A fitted model's guesses for materials that may not exist (not first-principles results):

compound & space group & case & method & valence band maximum below the vacuum level [eV] \\
\hline
(100) PbZrO$_4$ surface & P2$_1$, monoclinic & - & ML-r2SCAN meta-GGA & 7.27 \\
yttrium oxyselenide (Y$_2$O$_2$Se) & P$\bar{3}$m1, trigonal & (01$\bar{1}$2) surface & ML-DFT (PBEsol) & 4.91 \\
(110) zinc-blende ZnO surface & - & - & ML-r2SCAN+rVV10 & 6.06 \\
K2MgZr2Sc2Mn2S11 & C2/c & (10-1) surface & ML-r2SCAN+rVV10 & 4.74 \\
AgScF4 & Cmmm & (010) surface & ML-r2SCAN meta-GGA & 6.40 \\
(11$\bar{1}$) Mg$_{19}$SbC$_2$ON$_7$Se$_2$ surface & P1, triclinic & - & ML-r2SCAN meta-GGA & 3.73 \\
Y2MgTe4 & Pnma & (101) surface & ML-r2SCAN+rVV10 & 5.24 \\
(10$\bar{1}$0) BaZnTiO$_4$ surface & P6$_3$, hexagonal & - & ML-r2SCAN+rVV10 & 5.51 \\
(110) SnReO$_4$ surface & P2/c, monoclinic & - & ML-r2SCAN+rVV10 & 5.63 \\
(010) M'-europium orthotantalate surface & - & - & ML-r2SCAN meta-GGA & 6.96 \\
(001) CaSiP$_2$ surface & C2/c, monoclinic & - & ML-r2SCAN meta-GGA & 4.88 \\
(013) AuScS$_2$ surface & Pnma, orthorhombic & - & ML-r2SCAN+D4 & 5.97 \\
(100) Sb$_4$SiS$_8$ surface & F$\bar{4}$3m, cubic & - & ML-r2SCAN+rVV10 & 5.46 \\
(0001) BaPaTaO$_6$ surface & P$\bar{3}$1c, trigonal & - & ML-r2SCAN meta-GGA & 4.35 \\
(010) Sr$_5$P$_2$O$_2$ surface & Ima2, orthorhombic & - & ML-r2SCAN meta-GGA & 2.27 \\
(11$\bar{2}$0) NiGeO$_3$ surface & R3c, rhombohedral & - & ML-r2SCAN meta-GGA & 6.72 \\
(010) Cs$_2$ZrSb$_2$ surface & Ibam, orthorhombic & - & ML-r2SCAN meta-GGA & 2.47 \\
KCdAs & P4/nmm & (001) surface & ML-r2SCAN meta-GGA & 1.97 \\
cerium pentaphosphate (CeP$_5$O$_{14}$) & Pmna, orthorhombic & (100) surface & ML-r2SCAN meta-GGA & 5.91 \\
(213) Cu$_4$ZrSe$_4$ surface & I$\bar{4}$2m, tetragonal & - & ML-r2SCAN meta-GGA & 5.09 \\
tungsten trioxide (WO$_3$) & R$\bar{3}$c, rhombohedral & (0001) surface & ML-r2SCAN meta-GGA & 8.32 \\
(130) Fe$_4$O$_5$ surface & Cmcm, orthorhombic & - & ML-r2SCAN meta-GGA & 4.01 \\
(001) Zn$_2$W$_3$O$_{11}$ surface & P$\bar{1}$, triclinic & - & ML-r2SCAN+U+rVV10 & 8.32 \\
NaBeP & I41/acd & (101) surface & ML-r2SCAN meta-GGA & 3.55 \\